Machine-learning estimates, not calculations

We ran ML-r2SCAN on mobile interstitial B [+3] in In0.5Ga0.5As, with In and Ga in alternate (001) planes (the real alloy is mostly random) and found that its activation energy for migration is 1.11 eV. We ran surrogate HSE06 on Pd in interstitial configuration, q = +2 in InP (F-43m) (zinc-blende) and found that its migration enthalpy is 0.82 eV. When the +5 state of P_i in cuprite Cu2O is calculated with ML-r2SCAN, the migration barrier is 1.81 eV. When In_i [+3] in β-Si3N4 is calculated with ML-predicted r2SCAN, the migration enthalpy is 0.17 eV. When I_O with a neighbouring V_O with charge +1 in GeO2 (α-quartz) is calculated with ML-HSE06, the migration barrier is 3.75 eV. When P(O) diffusing via V(O) carrying total charge +1 in α-Al2O3 is calculated with ML-r2SCAN, the kinetic barrier to long-range diffusion is 2.67 eV. We ran ML-HSE06 on interstitial Cr atoms, q = +1 in zinc-blende ZnTe and found that its long-range migration barrier is 0.54 eV. We ran surrogate r2SCAN on vacancy-mediated Li_Ru (V_Ru partner) in Ru (hcp) and found that its energy barrier for diffusion (excluding formation) is 1.85 eV. We ran surrogate r2SCAN on I migration by the vacancy mechanism in Mo (Im-3m) (bcc, on Mo's site, paired with a vacancy of Mo) and found that its migration barrier is 1.72 eV. We ran ML-r2SCAN on Ge_i in the +4 charge state in CaF2 (Fm-3m) (fluorite-type) and found that its migration barrier is 2.65 eV. When the interstitial Ca atom carrying total charge +2 in LiTaO3 (R3c) (rhombohedral) is calculated with estimated r2SCAN, the migration enthalpy is 2.06 eV. When interstitial manganese diffusion in HfZrO4 (Pc) (ordered ferroelectric, charge +2) is calculated with estimated r2SCAN, the migration barrier is 2.18 eV. We ran estimated r2SCAN on vacancy-mediated Ti_Al (V_Al partner) in fcc Al and found that its migration enthalpy is 1.59 eV. We ran ML-HSE06 on the W interstitial, q = +3 in SiC (4H) and found that its migration barrier is 2.51 eV. We ran ML-predicted r2SCAN on Lu on interstitial sites in charge state +1 in orthorhombic Si2N2O and found that its migration barrier is 1.16 eV. When N substituting P and migrating via a P vacancy, q = +1 in GaP (zinc-blende) is calculated with ML-r2SCAN, the long-range migration barrier is 2.83 eV. When interstitial Lu in the +3 charge state in tetragonal ZrO2 is calculated with ML-predicted r2SCAN, the hopping barrier for long-range diffusion is 2.47 eV. We ran ML-HSE06 on the interstitial H atom in the -1 charge state in BAs (F-43m) (zinc-blende) and found that its migration energy is 1.12 eV. When vacancy-assisted Be on Sc sites (with V_Sc) in charge state -4 in bixbyite Sc2O3 is calculated with ML-r2SCAN, the migration barrier is 1.98 eV. We ran ML-predicted HSE06 on interstitial Ga carrying total charge +1 in Y3Al5O12 (Ia-3d) (garnet) and found that its migration enthalpy is 0.77 eV. When Fe in interstitial configuration with charge +3 in SiO2 (P3221) (α-quartz) is calculated with ML-r2SCAN, the energy barrier for diffusion (excluding formation) is 0.24 eV. When vacancy-assisted Ta on Zn sites (with V_Zn) in charge state -1 in zinc-blende ZnS is calculated with ML-HSE06, the long-range migration barrier is 1.67 eV. When W migration by the vacancy mechanism in In2O3 (Ia-3) (bixbyite, on In's site, paired with a vacancy of In, charge 0) is calculated with surrogate HSE06, the diffusion barrier is 3.51 eV. When Ta interstitial with charge +1 in AlN (wurtzite) is calculated with ML-HSE06, the migration barrier is 1.94 eV. When tellurium migration by the interstitial mechanism in SnO2 (P42/mnm) (rutile, charge +2) is calculated with ML-HSE06, the rate-limiting migration barrier is 1.05 eV. When Nb_Cd–V_Cd pair with charge -1 in CdTe (F-43m) (zinc-blende) is calculated with ML-predicted HSE06, the hopping barrier for long-range diffusion is 1.54 eV. We ran ML-r2SCAN on interstitially diffusing As in charge state -1 in wurtzite BeO and found that its energy barrier for diffusion (excluding formation) is 1.36 eV. When migration of interstitial K in SnO (P4/nmm) (tetragonal, charge +1) is calculated with ML-estimated HSE06, the migration barrier is 0.54 eV. We ran ML-predicted HSE06 on Cu_Ga bound to a nearest-neighbour Ga vacancy carrying total charge -5 in Ga2O3 (β-phase) and found that its diffusion barrier is 1.92 eV.